## Rh2ZnGe2 (space group P-3m1)
ML-r2SCAN results
dip reflectance: 41.9 %

## FrPbBrCl2 (space group P4/mbm)
ML-r²SCAN + spin-orbit coupling results
magnitude of the conduction-band spin splitting: 0.0 meV

## Tl2CdGeSe4 (space group I-42m)
ML-r²SCAN+rVV10 results
in-plane (ab) hole effective mass: 0.39 m_0

## CaZn2F6 (space group P-31m)
ML-r²SCAN+U results
highest zone-centre LO frequency: 491 cm-1